Machine-learning estimates, not calculations

1. Cu(111) on GaN(10−10) (wurtzite structure): ML-predicted r2SCAN+rVV10 (remark: this method failed its lab check) interfacial cleavage energy 1.95 J m-2
2. CoAl(110) on LiGaO2(010) (β-NaFeO2 structure): ML-predicted r2SCAN+rVV10 (remark: this method failed a lab check: a work of adhesion's change between two substrates) interfacial cleavage energy 1.75 J m-2
3. P6/mmm VB2(10-12) on Im-3m W(110): ML-predicted r2SCAN+rVV10 work of separation (WoS) 5.02 J m-2
4. AgMg(110) on a LiYF4(112) (scheelite type) substrate: ML-predicted r2SCAN+rVV10 (remark: this method failed a lab check: a work of adhesion's change between two substrates) interfacial cleavage energy 0.52 J m-2